Machine-learning estimates for known or invented materials:

Calculations on AuGaN2 (space group I-42d) (at 300 kelvin) with ML-DFT (r2SCAN) yield a frequency below which phonons contribute 90% of κ_L of 195 cm⁻¹.
Calculations on Mg5TaN5 (space group Pbcm) with ML-DFT (r2SCAN) yield a vibrational contribution to the free energy at 50 K of 72.0 meV/atom.
Calculations on RbSn4O3N2H4Br (space group P21/c) with ML-DFT (r2SCAN) yield a Young's modulus of elasticity of 22.3 GPa.
With ML-r2SCAN+rVV10, we obtain for MnScSb (space group Cmcm) an energy gain of the FM state over the most stable alternative spin configuration of -58 meV per magnetic atom.